Q: What does ML-r²SCAN+rVV10 give for Bi2Ba6PN [Pmn21]?
A: The conduction-band effective mass is 0.35 mₑ.

Task: estimate the ML-r²SCAN result for RaBTaO5 [P3221].
Answer: conduction-band effective mass 1.73 mₑ

Task: estimate the ML-r²SCAN result for RuZn3O5 [Pnma].
Answer: conduction-band effective mass 5.4 mₑ

Q: What does ML-r²SCAN+rVV10 give for C8H23NaN2O5 [P-1]?
A: The conduction-band effective mass is 3.2 mₑ.

Q: What does ML-r²SCAN give for NdPO4 [P6222]?
A: The conduction-band effective mass is 0.78 mₑ.

Q: What does ML-r²SCAN+rVV10 give for C14H12Br2S3 [P6/mmm]?
A: The conduction-band effective mass is 3.5 mₑ.

Task: estimate the ML-r²SCAN+U result for LaMnSbO6 [P-31c].
Answer: conduction-band effective mass 7.1 mₑ

Q: What does ML-r²SCAN+rVV10 give for C13H18N4O3W [P212121]?
A: The conduction-band effective mass is 11.4 mₑ.

Q: What does ML-r²SCAN+rVV10 give for N17H9BrO3 [P-1]?
A: The conduction-band effective mass is 18.0 mₑ.

Task: estimate the ML-r²SCAN+rVV10 result for Fe4MnZnS8 [P-4].
Answer: conduction-band effective mass 2.9 mₑ

Q: What does ML-r²SCAN give for MgH2S2O8 [P21/c]?
A: The conduction-band effective mass is 0.55 mₑ.

Task: estimate the ML-r²SCAN result for GaScO3 [Pbcn].
Answer: conduction-band effective mass 0.55 mₑ

Task: estimate the ML-r²SCAN+rVV10 result for CeY3Cs4S8 [R-3m].
Answer: conduction-band effective mass 0.59 mₑ

Task: estimate the ML-r²SCAN+rVV10 result for C30H28Cl2In4O2Pt [P-1].
Answer: conduction-band effective mass 5.5 mₑ

Task: estimate the ML-r²SCAN result for CsNaSeF6 [P312].
Answer: conduction-band effective mass 2.64 mₑ

Task: estimate the ML-r²SCAN+rVV10 result for GdCa2KBrClO3 [C2/m].
Answer: conduction-band effective mass 1.16 mₑ